README: all listed values are machine-learned estimates of what the stated method would give and should not be cited as calculations or measurements. Some random noise has been added.

[ML-HSE] The binding energy of the complex (positive means attraction) for neutral defects for a Ni substitutional on Sn adjacent to Al at an interstitial site in rutile tin dioxide is 3.7 eV.
Here the impurity-modified work of separation for Pb(111) in contact with B-ended aluminium diboride-type ZrB2(0001) across an interface containing an amount of oxygen equivalent to 1.14 ML (remark: this method has passed no lab check, and failed one on pairs that react) is given by ML-r2SCAN+rVV10 as 0.5 J/m^2.
For Cr(110) in contact with N-ended TaN(11-21) (ε-TaN type) across an interface containing a sheet density of 1.0e15 fluorine atoms per cm² (remark: this method has passed no lab check, and failed one on pairs that react), the relaxed separation work expected from ML-r2SCAN+rVV10 is 1.1 J/m^2.
The ML-HSE value of the pairing energy (positive if bound) for neutral defects for the (Bi_O + Sb_In) complex in bixbyite In2O3 (Ia-3, cubic) is 0.12 eV.
The ML-r2SCAN+rVV10 value of the relaxed interfacial work of separation for an interface holding 4.3e14 atoms/cm² of oxygen between Ca(001) and Hf-ended aluminium diboride-type HfB2(0001) (remark: this method has passed no lab check, and failed one on pairs that react) is 1.58 J/m^2.
ML-HSE binding energy (positive if they attract) (between neutral defects) for a substitutional In dopant complexed with a substitutional Mo dopant in Si: about -0.2 eV.
We report the ML-r2SCAN+rVV10 separation energy per unit area (after relaxation, impurity kept on the side that minimizes the energy) for a film of Co(0001) on ZrO2(101) (tetragonal zirconia type) with 1/4 ML of sulfur at the interface (remark: this method failed a lab check: a work of adhesion's change between two substrates) as 0.4 J/m^2.
With the ML-HSE functional, the pairing energy (neutral defects, positive = bound) for the Sb_Sc–Ca_Sc center in cubic Sc2O3 (Ia-3) works out to about 5.5 eV.
At the ML-HSE level, the Eb for neutral defects (isolated defects minus complex) for the bismuth–cadmium complex (Bi_{Ge}–Cd_{Ge}) in zincblende GeSi (an ordered alloy) is 1.53 eV.
Question: For the interface between Co(0001) and zircon-type ScPO4(100) containing an amount of chlorine equivalent to 1/3 ML (remark: this method failed a lab check: a work of adhesion's change between two substrates), what is the interfacial work of separation in ML-r2SCAN+rVV10? Answer: about 0.47 J/m^2.
